Learned estimates of DFT results for possibly hypothetical materials (not first-principles results)

When Sr2TaMoO6 (Pc) is calculated with ML-r²SCAN+U, the predicted band gap is 2.17 eV.
We ran ML-DFT-r2SCAN on K3In4Bi4 (C2/m, monoclinic) and found that its phonon-limited resistivity at 300 K is 171 μΩ cm.
We ran ML-DD-RSH-CAM on a substitutional manganese impurity at the dysprosium site in Ca2DyNbO6 (Cmm2, orthorhombic) (remark: further charges may be stable; 4f levels left out) and found that its transition level above valence band (+1/0) is 2.01 eV.
When Ba3AlFe2Ni6Ag2Au6 (P-4m2, tetragonal) is calculated with ML-DFT-r2SCAN, the formation energy is -0.21 eV per atom.
When a vacancy on the oxygen sublattice in Ca2Al6O11 (Pnnm, orthorhombic) (growth conditions giving the lowest defect formation energy) is calculated with ML-r²SCAN with HSE06 band edges (remark: further charges may be stable), the formation energy with Fermi level in mid gap is 0.41 eV.
When NbInAlF6 (P312, trigonal) is calculated with ML-r²SCAN+U and HSE06, the static dielectric constant is 11.1.
When the rutile-type SnO2 (100)/Rh (111) interface is calculated with ML-r²SCAN+rVV10 with HSE06 band edges, the electron barrier is 0.20 eV.
We ran ML-r²SCAN+rVV10 on Pm-3n Mo3Si(110) on P-62m Pd2Ge(10-10) (remark: this method failed a lab check) and found that its work of separation is 4.29 J/m².
We ran ML-DFT-r2SCAN on Os3Ir4 (P63/mmc) and found that its predicted band gap is 0.00 eV.
We ran ML-RPBE on a SrZnIn2(100) slab (Cmcm, orthorhombic) and found that its adsorption energy of O by RPBE is -0.99 eV.
When Ba4GaIr2O10 (Cmc2_1, orthorhombic) is calculated with ML-DFT-r2SCAN, the mean linear thermal expansion at 300 K is 10.2 ppm/K.
We ran ML-DFT-r2SCAN on Cr5Sn5Te12 (C2/m, monoclinic) and found that its phonon-limited resistivity at 300 K is 154 μΩ cm.
We ran an ML model of a dielectric-dependent hybrid + spin-orbit coupling on β-(InxGa1−x)2O3 (x = 0.125)/β-(AlxGa1−x)2O3 (x = 0.625) on a (−201) β-Al0.75Ga1.25O3 substrate (remark: this method failed a lab check) and found that its electron barrier from the first layer into the second is 1.17 eV.
When bilayer BiOI is calculated with ML-r²SCAN+rVV10 (remark: this method failed a lab check), the work of separation is 0.270 J/m².
We ran ML-r²SCAN+rVV10 on the (122) surface of Ce2Cu11P3Se13S3 (P-1) and found that its surface energy is 0.48 J/m².
When glassy aluminum lutetium tungsten oxide (Lu/(Al+Lu+W) = 0.34, W/(Al+Lu+W) = 0.16) is calculated with ML-r²SCAN+rVV10 (remark: a learned potential made the glass), the density is 6.14 g/cm³.